ML estimates for materials that may not exist (not calculations)

Calculations on the Hg₀.₆₂₅Zn₀.₃₇₅S₀.₈₁₂₅Te₀.₁₈₇₅/Zn₀.₀₆₂₅Cd₀.₆₂₅Mg₀.₃₁₂₅S interface (substrate: Zn₀.₀₆₂₅Cd₀.₉₃₇₅S(110)) with ML-HSE06 + SOC (remark: this method failed a lab check) yield a hole barrier from the first layer into the second of 0.99 eV.

With ML-r2SCAN meta-GGA, we obtain for Rb₂AlH₅ [P4/mmm] a hole mass of 0.96 m_e.

Calculations on Cu2Cr2C3 [R-3m] with ML-r²SCAN, quasi-harmonic to first order yield a mean linear thermal expansion at 300 K by r2SCAN of 9.7 10⁻⁶/K.

With ML-r²SCAN+rVV10, we obtain for Mg₄TeSe₂S [P4̄m2] a bulk modulus of 49.1 GPa.